A fitted model's guesses.

lithium niobate-type LiTaO3(11−20) with an Ir(111) overlayer
functional: ML-r²SCAN+rVV10 with HSE06 band edges
Φ_Bn: 1.97 eV